Surrogate-model predictions

wurtzite GaN [P63mc], Ba on Ga's site next to Mn on Ga's site | surrogate HSE06 | binding energy (positive if they attract) (Ba_Ga(0) + Mn_Ga(+1) → Ba_Ga–Mn_Ga(+1)) 1.03 eV
m-hafnia, Mn interstitial adjacent to a Cr interstitial | ML-estimated HSE06 | binding energy (positive if they attract) (Cr_i(+2) + Mn_i(+2) → Cr_i–Mn_i(+4)) -0.46 eV
4H-SiC [P63mc], Cu on Si's site next to interstitial O | ML-HSE06 | binding energy (positive if they attract) (Fermi level at the valence band's top) 1.33 eV
bixbyite indium(III) oxide [Ia-3, cubic], S incorporated on the O sublattice adjacent to S incorporated on the O sublattice | surrogate HSE06 | binding energy (positive if they attract) (between neutral defects) 0.21 eV
Si (silicon), Li interstitial adjacent to a Se substitutional | surrogate HSE06 | binding energy (positive if they attract) (between neutral defects) 0.54 eV